According to ML-DFT (r2SCAN), the (100) surface of Na3LiPd2O6 [C2/m] has an ionization potential (IP) of 4.18 eV.

According to ML-r²SCAN+rVV10, the RuMo$_2$Se$_4$ (100) surface [P$\bar{1}$, no. 2] has an ionization potential (IP) of 5.28 eV.